Estimates for ideal, clean interfaces

formula	theory	remark	work of separation [J/m²]
film of orthorhombic divanadium carbide (010) on cubic aluminum arsenide (110)	ML-predicted r2SCAN+rVV10	this method failed a lab check: work of separation	2.5
film of orthorhombic chromium sulfide bromide (001) on rhombohedral potassium bismuth sulfide (11-20)	ML-predicted r2SCAN+rVV10	-	0.3
film of cubic copper (111) on orthorhombic Zr<sub>3</sub>AlN (021)	ML-predicted r2SCAN+rVV10	-	3.5
film of tetragonal Cr<sub>5</sub>B<sub>3</sub> (112) on hexagonal Ru<sub>7</sub>B<sub>3</sub> (0001)	ML-predicted r2SCAN+rVV10	-	5.8
film of cubic MgAu (110) on cubic scandium dodecaboride (110)	ML-predicted r2SCAN+rVV10	-	2.4
film of tetragonal NbIr (110) on orthorhombic copper antimony disulfide (001)	ML-predicted r2SCAN+rVV10	this method failed a lab check: work of separation	2.8
yttrium orthovanadate (110) (zircon structure)–calcium (111) interface	ML-predicted r2SCAN+rVV10	this method failed a lab check: a work of adhesion's change between two substrates	1.4
film of tetragonal silver gallium selenide (110) on cubic sodium selenide (111)	ML-predicted r2SCAN+rVV10	-	0.3
film of cubic NdHg (100) on cubic indium monotelluride (100)	ML-predicted r2SCAN+rVV10	-	1.7
Cmcm ScGe(111) on I4/mmm Ca4P2O(001)	ML-predicted r2SCAN+rVV10	this method failed a lab check: work of separation	1.1
film of hexagonal titanium silicon carbide (0001) on hexagonal dysprosium (10-11)	ML-predicted r2SCAN+rVV10	-	3.5
film of cubic sodium (100) on tetragonal CsAgO (110)	ML-predicted r2SCAN+rVV10	this method failed a lab check: work of separation	0.5
film of cubic Ba<sub>3</sub>SnO (100) on tetragonal copper gallium sulfide (110)	ML-predicted r2SCAN+rVV10	this method failed a lab check: work of separation	1.6
Fddd TiGe2(010) on R-3m NaHF2(01-12)	ML-predicted r2SCAN+rVV10	this method failed a lab check: work of separation	0.4
film of tetragonal zirconia (101) on orthorhombic LiC (011)	ML-predicted r2SCAN+rVV10	-	0.7
film of cubic VRh<sub>3</sub> (100) on rhombohedral boron suboxide (01-12)	ML-predicted r2SCAN+rVV10	this method failed a lab check: work of separation	4.3
film of cubic ruthenium aluminide (110) on hexagonal zirconium diboride (0001)	ML-predicted r2SCAN+rVV10	-	5
film of tetragonal tungsten disilicide (101) on tantalum nitride (10-10) [P-6m2]	ML-predicted r2SCAN+rVV10	-	2.1
film of hexagonal tantalum digermanide (0001) on cubic ScPt<sub>3</sub> (111)	ML-predicted r2SCAN+rVV10	-	3.8
film of orthorhombic Nb<sub>3</sub>B<sub>4</sub> (001) on rhombohedral yttrium oxyfluoride (0001)	ML-predicted r2SCAN+rVV10	this method failed a lab check: work of separation	1
film of hexagonal Nb<sub>5</sub>N<sub>6</sub> (0001) on hexagonal AlTi<sub>4</sub>N<sub>3</sub> (0001)	ML-predicted r2SCAN+rVV10	-	2.4
film of tetragonal niobium tetratelluride (111) on trigonal CaMg<sub>2</sub>Sb<sub>2</sub> (0001)	ML-predicted r2SCAN+rVV10	this method failed a lab check: work of separation	0.7
Ti-terminated Ti<sub>2</sub>GaC (0001) (211 MAX structure)–lead (111) interface	ML-predicted r2SCAN+rVV10	this method has passed no lab check, and failed one on pairs that react	2.8
film of monoclinic lanthanum disilicate (011) on tetragonal tin monoxide (001)	ML-predicted r2SCAN+rVV10	-	0.3
film of cubic NbRh<sub>3</sub> (100) on cubic LuMg (100)	ML-predicted r2SCAN+rVV10	-	4.6
film of hexagonal Ta<sub>2</sub>GaC (0001) on titanium disilicide (010) [Cmcm]	ML-predicted r2SCAN+rVV10	-	4.6
film of tetragonal Nb<sub>4</sub>O<sub>5</sub> (201) on tetragonal tungsten disilicide (110)	ML-predicted r2SCAN+rVV10	-	2.5
Pm-3m TiRe(111) on F-43m ZnS(110)	ML-predicted r2SCAN+rVV10	this method failed a lab check: work of separation	2.3
film of orthorhombic silver sulfate (001) on hexagonal potassium antimonide (0001)	ML-predicted r2SCAN+rVV10	-	1.3
film of rhombohedral RbLaO<sub>2</sub> (10-14) on tetragonal bismuth oxyfluoride (001)	ML-predicted r2SCAN+rVV10	-	0.7
P-43m Cu3VS4(110) on F-43m BeSe(110)	ML-predicted r2SCAN+rVV10	-	0.8
film of cubic VTc (111) on cubic cesium (111)	ML-predicted r2SCAN+rVV10	-	0.9